However they are worded, all statements below give machine-learned estimates of the named method's results, not calculations or measurements. Some random noise has been added.

The predicted relaxed separation work (lower of the values for leaving the impurity on the film or on the substrate) for the Pt(111)/InTaO₄(-111) (wolframite type) interface after the addition of B at a dose of 8.4e14 cm^-2 (remark: not checked against measurements), using surrogate r2SCAN, is 1.3 J/m².
Turning to the Na(110)/Ru-terminated RuSi(111) (caesium chloride type) interface after the addition of 10.9 N atoms per square nanometre (remark: this method has passed no lab check, and failed one on pairs that react), the surrogate r2SCAN+rVV10 relaxed separation work amounts to about 1.5 J/m².
The surrogate HSE06 result for the binding energy of the complex (> 0 is attractive) for neutral pair from neutral constituents of a defect pair of a vanadium-for-Mg substitution and an As-for-O substitution in B1 magnesia is 5.0 eV.
Checked the surrogate r2SCAN segregation energy (minimum dopant energy over interface sites minus its energy within the semiconductor) for Ga on a host lattice site in the interfacial region of PdGe (MnP type)/Si(100) (remark: an idealized interface) and got about -0.66 eV.
Density functional theory with surrogate HSE06 puts the binding energy (positive if they attract) (between neutral defects) for a Hf–Se defect pair (Hf$_{i}$–Se$_{Si}$) in diamond cubic Si (Fd-3m, no. 227) at 1.0 eV.
With the surrogate HSE06 functional, the binding energy (positive if they attract) (between neutral defects) for the Au_Ge–W_i complex in diamond-cubic Ge (Fd-3m) works out to 1.57 eV.
The segregation energy (best interface site versus semiconductor bulk, negative values favour pile-up) for substitutional Bi on the Si site at the Si(100) face beneath a layer of Hf₂Ni (relaxed from COD 1524523) (remark: an idealized interface), according to surrogate r2SCAN, is about -1.3 eV.
Method: surrogate r2SCAN+rVV10; property: relaxed separation work; structure: the Ag(111)/LaGaO₃(010) (orthorhombic perovskite type) junction incorporating F at 0.54 monolayer coverage (remark: this method failed a lab check: a work of adhesion's change between two substrates); value: 2.0 J/m².
For the relaxed work of separation (cost per unit area of detaching the film, with the impurity on the more favourable face) for the Cu(001)/Si₂N₂O(010) (sinoite type) interface with 5.2e14 atoms/cm² of H (remark: not checked against measurements), the surrogate r2SCAN value is 0.6 J/m².
If surrogate r2SCAN is used for the In/Si(110) interface with Sb at a site normally held by Si (remark: an idealized interface), the resulting segregation energy (dopant energy at the best interface site minus that inside the semiconductor) is -1.2 eV.
Property: binding energy (positive if they attract) (between neutral defects); system: a Hf_i-Ni_i pair in zinc-blende SiGe (F-43m, #216, compositionally ordered alloy); surrogate HSE06 value: 0.8 eV.
Property: segregation energy; system: Te occupying one Si site in the interfacial region of Hf₅Ge₃/Si(110) (remark: an idealized interface); surrogate r2SCAN value: about -2.1 eV.
Q: What is the surrogate HSE06 association energy (positive = bound) for neutral pair from neutral constituents for a complex of a Ba atom occupying a Si lattice site and a Hf atom occupying a Si lattice site in alpha-quartz silica? A: 0.25 eV.
For Cr(110)/TaN(10-10) (tungsten carbide structure) with Cr at 0.17 monolayer coverage between film and substrate (remark: not checked against measurements), we find the surrogate r2SCAN interfacial work of separation to be 3.01 J/m².
The surrogate r2SCAN work of separation (relaxed, with the impurity staying on whichever surface gives the lower energy) for the Ba(110)-on-VC(110) (rock salt type) interface carrying 1.3e15 atoms/cm² of Zr (remark: not checked against measurements) is about 1.28 J/m².
As for As on Ge's site next to interstitial Na in zinc-blende SiGe (F-43m, an ordered alloy), the binding energy (positive if they attract) (between neutral defects) with surrogate HSE06 comes out at 0.4 eV.
The relaxed interfacial work of separation that surrogate r2SCAN+rVV10 assigns to the Ti(0001)/WC-terminated W₂C(110) (ζ-Fe2N type) boundary decorated with 0.55 ML of C (remark: this method has passed no lab check, and failed one on pairs that react) is about 6.9 J/m².
System: the NiZn (relaxed from COD 1538139)/Si(100) interface with a single Te atom replacing Si (remark: an idealized interface); functional: surrogate r2SCAN; dopant segregation energy (positive if the dopant prefers the semiconductor interior to every interface site): -1.2 eV.
